The ML-estimated bandgap associated with Ba2NbSe6Y is 0.93 eV.
The ML-estimated characteristic Debye temperature associated with AsCoTe3 is 179 K.
The ML-estimated refractive index associated with As2CuS8Zn2 is 2.6.
The ML-estimated bandgap associated with LiAlTe1.96S0.04 is 2.33 eV.
The ML-estimated bandgap associated with CuMnNa2S4 (No. 70) is 0.54 eV.
The ML-estimated highest phonon frequency associated with BaSi3Yb4 is 287 cm⁻¹.
The ML-estimated characteristic Debye temperature associated with MnGe12 is 365 K.
The ML-estimated bulk modulus associated with O11PbY6 is 140 GPa.